These calculated values have been blurred a little, so none is exact

approximate HSE06 predicts that Hf_In-Al_In in bixbyite indium oxide (Ia-3) has a binding energy (positive if they attract) (between neutral defects) of -0.03 eV.

approximate HSE06 gives Ga_Cd-Ga_Cd in cadmium telluride a binding energy (positive if they attract) (Ga_Cd(+1) + Ga_Cd(+1) + 2 e⁻ → Ga_Cd–Ga_Cd(0)) of 0.25 eV.

approximate HSE06 gives V_O-Sn_Zn in zinc oxide a binding energy (positive if they attract) (Fermi level at mid-gap) of 0.55 eV.

approximate HSE06 predicts that Ca_Zr-Ca_Zr in monoclinic zirconia (P21/c) (remark: the host may rearrange around Ca_Zr–Ca_Zr(-2)) has a transition level above valence band (-2/-4) of 1.73 eV.

approximate HSE06 predicts that O migration by the interstitial mechanism in CaF2 (Fm-3m) (fluorite-type, charge 0) has a migration barrier (in all three dimensions) of 0.56 eV.

approximate HSE06 gives W_Hf-Si_Hf in m-hafnium oxide a transition level above valence band (+2/+1) of 3.61 eV.

approximate HSE06 gives Ga on Al's site next to interstitial N in wurtzite AlN (P63mc) a binding energy (positive if they attract) (Ga_Al(0) + N_i(+1) → Ga_Al–N_i(+1)) of 0.18 eV.

approximate HSE06 predicts that Zr_La-Sr_La in A-lanthanum oxide (remark: the host may rearrange around Sr_La–Zr_La(+1)) has a transition level above valence band (+1/0) of 0.39 eV.

approximate HSE06 gives C on O's site next to Mg on Ga's site in beta-Ga2O3 (C2/m) (remark: the host may rearrange around C_O–Mg_Ga(+1)) a transition level above valence band (+1/0) of 3.05 eV.

approximate HSE06 gives migration of the sodium interstitial in gallium antimonide (singly positive) a migration barrier (in all three dimensions) of 0.52 eV.

approximate HSE06 predicts that Si_Ga-Be_Ga in gallium nitride has a binding energy (positive if they attract) (between neutral defects) of 3.69 eV.

approximate HSE06 gives Ga_Al-Cl_O in alpha-alumina (R-3c) a binding energy (positive if they attract) (Fermi level at mid-gap) of 0.35 eV.

approximate HSE06 gives H_i-Sc_Si in 4H-silicon carbide (remark: at or just beyond a band edge in HSE06) a transition level above valence band (+1/0) of -0.34 eV.

approximate HSE06 gives Li_Mg-Li_Mg in magnesium oxide a transition level above valence band (0/-1) of 0.57 eV.

approximate HSE06 predicts that P_Si-P_Si in zircon (ZrSiO4) (remark: some electrons of P_Si–P_Si(-4) may be the host's own; P_Si–P_Si(-4) may not be converged; some electrons of P_Si(-3) may be the host's own) has a binding energy (positive if they attract) (Fermi level at the host's own trapped electron's level) of -0.34 eV.

approximate HSE06 gives B on Si's site next to Ti on Hf's site in HfSiO4 (I41/amd) a binding energy (positive if they attract) (B_Si(-1) + Ti_Hf(-1) → B_Si–Ti_Hf(-2)) of -0.48 eV.

approximate HSE06 gives Ta_Hf-Sc_Hf in ordered Hf0.5Zr0.5O2 (Pc) (ordered alloy) a transition level above valence band (+1/0) of 0.24 eV.

approximate HSE06 predicts that V_As-Si_Ga in gallium arsenide (remark: Si_Ga–v_As(-1) can rearrange into a lower defect; Si_Ga–v_As(-2) can rearrange into a lower defect; Si_Ga–v_As can rearrange into a lower defect; at or just beyond a band edge in HSE06) has a transition level below conduction band (-1/-2) of -0.29 eV.

approximate HSE06 gives O_S-C_S in 2H-tungsten disulfide (P63/mmc) a binding energy (positive if they attract) (C_S(-2) + O_S(0) → C_S–O_S(-2)) of -0.45 eV.

approximate HSE06 predicts that N_C-N_C in diamond (carbon) has a binding energy (positive if they attract) (Fermi level at the valence band's top) of -1.87 eV.

approximate HSE06 predicts that Cl_O-Cl_O in cuprite cuprous oxide has a transition level above valence band (+1/0) of 0.94 eV.

approximate HSE06 gives V_O-Fe_Ti in antiferrodistortive strontium titanate (remark: sensitive to the host's soft mode; the perfect host can distort, which the reference lacks) a binding energy (positive if they attract) (Fe_Ti(+1) + v_O(+2) → Fe_Ti–v_O(+3)) of -0.06 eV.

approximate HSE06 gives C_Si-Au_Si in silicon a binding energy (positive if they attract) (Au_Si(+1) + C_Si(0) → Au_Si–C_Si(+1)) of 0.26 eV.

approximate HSE06 gives Hf on Y's site next to a vacancy of O in cubic Y2O3 (Ia-3) a binding energy (positive if they attract) (between neutral defects) of 0.48 eV.

approximate r²SCAN predicts that migration of the Pt_Ti–V_Ti pair in titanium carbide (Fm-3m) (rock-salt) (remark: The search reached its limit of time before it had tried every likely hop, so a lower path is likelier than usual; In r2SCAN the search met a form with two or more host atoms on other elements' sites, 3.2 eV under the path's top; The C atoms round a vacancy of Ti can bond to each other in many ways, of which a search meets only some) has a migration barrier (in all three dimensions) of 6.3 eV.

approximate HSE06 predicts that Sn on In's site next to Sn on In's site in InGaZnO4 (P2/m) (an ordered alloy) has a binding energy (positive if they attract) (Sn_In(+1) + Sn_In(+1) → Sn_In–Sn_In(+2)) of -0.12 eV.

approximate HSE06 predicts that Sn_Ge-Sn_Ge in zinc blende Si0.5Ge0.5 (ordered alloy) (remark: Sn_Ge–Sn_Ge(0) can rearrange into a lower defect; Sn_Ge(0) can rearrange into a lower defect) has a binding energy (positive if they attract) (Fermi level at mid-gap) of -0.03 eV.

approximate HSE06 gives S_P-N_P in gallium phosphide a binding energy (positive if they attract) (N_P(0) + S_P(+1) → N_P–S_P(+1)) of 0.08 eV.

approximate HSE06 predicts that In_Sn-In_Sn in rutile tin dioxide has a transition level above valence band (0/-1) of 0.74 eV.

approximate r²SCAN gives migration of the S_O–V_O pair in germanium dioxide (P42/mnm) (rutile, net charge 0) a migration barrier (in all three dimensions) of 3.4 eV.

approximate HSE06 predicts that migration of the indium interstitial in scandium oxide (Ia-3) (bixbyite, singly positive) has a migration barrier (in all three dimensions) of 1.25 eV.

approximate HSE06 gives C on B's site next to a vacancy of N in h-BN (P63/mmc) (remark: C_B–v_N can rearrange into a lower defect) a binding energy (positive if they attract) (Fermi level at the conduction band's bottom) of 4.07 eV.